Estimates for ideal, clean interfaces

Compound, Functional, Remark, Result
film of orthorhombic AuSn4(001) on hexagonal CuS(0001), surrogate r2SCAN+rVV10, -, interface separation energy 1.05 J/m2
film of cubic TmAu(111) on trigonal BaMg2P2(10-11), surrogate r2SCAN+rVV10, this method failed a lab check: work of separation, interface separation energy 1.35 J/m2
film of tetragonal Ti5Si4(001) on orthorhombic BaH2(001), surrogate r2SCAN+rVV10, this method failed a lab check: work of separation, interface separation energy 1.5 J/m2
film of hexagonal Sr(10-10) on rhombohedral RbSmS2(10-14), surrogate r2SCAN+rVV10, this method failed a lab check: work of separation, interface separation energy 0.95 J/m2
film of tetragonal Ti5Se4(100) on orthorhombic SrCaSn(100), surrogate r2SCAN+rVV10, this method failed a lab check: work of separation, interface separation energy 0.97 J/m2
film of tetragonal NbGa3(101) on hexagonal Tm(10-10), surrogate r2SCAN+rVV10, -, interface separation energy 3.13 J/m2
film of hexagonal GaS(0001) on tetragonal SrAu2O4(100), surrogate r2SCAN+rVV10, -, interface separation energy 0.38 J/m2
CrB-type TaB(111) covered by Ni(111), surrogate r2SCAN+rVV10, "this method has passed no lab check, and failed one on pairs that react", work of interfacial separation per unit area 4.72 J/m2
film of rhombohedral NaScO2(10-14) on cubic GeTe(110), surrogate r2SCAN+rVV10, -, interface separation energy 0.4 J/m2
film of hexagonal RhTe(10-10) on tetragonal AlGaAs2(112) [zincblende (110)], surrogate r2SCAN+rVV10, this method failed a lab check: work of separation, interface separation energy 1.1 J/m2
film of cubic TmTl(110) on tetragonal Mo3B2(100), surrogate r2SCAN+rVV10, -, interface separation energy 3.18 J/m2
film of tetragonal TaMoN(001) on monoclinic ZnWO4(010), surrogate r2SCAN+rVV10, this method failed a lab check: work of separation, interface separation energy 1.13 J/m2
rock salt-type NbN(001) covered by Li(110), surrogate r2SCAN+rVV10, "this method has passed no lab check, and failed one on pairs that react", work of interfacial separation per unit area 1.68 J/m2
film of cubic LaPt2(100) on cubic CaO(100), surrogate r2SCAN+rVV10, this method failed a lab check: work of separation, interface separation energy 1.02 J/m2
film of cubic TaN(100) on tetragonal Ca4As2O(001), surrogate r2SCAN+rVV10, this method failed a lab check: work of separation, interface separation energy 1.17 J/m2
P-3m1 SnS2(0001) on P3121 Te(10-10), surrogate r2SCAN+rVV10, -, interface separation energy 0.23 J/m2
film of orthorhombic Au2O3(010) on rhombohedral KDyS2(0001), surrogate r2SCAN+rVV10, -, interface separation energy 0.82 J/m2
film of cubic Nb3Pt(111) on trigonal PtTe2(0001), surrogate r2SCAN+rVV10, -, interface separation energy 2.68 J/m2
film of cubic LiTl(110) on tetragonal TaTe4(100), surrogate r2SCAN+rVV10, -, interface separation energy 0.82 J/m2
film of hexagonal C(0001) on hexagonal Ru7B3(0001), surrogate r2SCAN+rVV10, -, interface separation energy 1.22 J/m2
Cmcm YSi(010) on I4/mmm Gd2BiO2(101), surrogate r2SCAN+rVV10, -, interface separation energy 1.7 J/m2
film of trigonal Ti2O(0001) on orthorhombic YAlO3(110), surrogate r2SCAN+rVV10, this method failed a lab check: work of separation, interface separation energy 2.79 J/m2
SrO-terminated cubic perovskite-type SrTiO3(001) covered by Pd(111), surrogate r2SCAN+rVV10, this method failed a lab check: a work of adhesion's change between two substrates, work of interfacial separation per unit area 1.08 J/m2
film of hexagonal Nd(0001) on tetragonal NbAs(101), surrogate r2SCAN+rVV10, -, interface separation energy 3.13 J/m2